# Properties predicted by machine learning for possibly hypothetical materials (not simulated directly)

Q: What does ML-DFT-r2SCAN give for BaZn$_{3}$Ga$_{4}$ (space group P4/mmm)?
A: The shear modulus of elasticity is 33.2 GPa.

Q: What does ML-DFT-r2SCAN give for Hf$_{2}$Zr$_{3}$Zn$_{3}$ (space group Immm)?
A: The shear modulus of elasticity is 46.0 GPa.

Q: What does ML-DFT-r2SCAN give for Hf4Al (space group I4/m)?
A: The shear modulus of elasticity is 52 GPa.

Q: What does ML-r²SCAN+U+rVV10 give for MgO$_{2}$F$_{4}$ (space group C2/m)?
A: The shear modulus of elasticity is 14.5 GPa.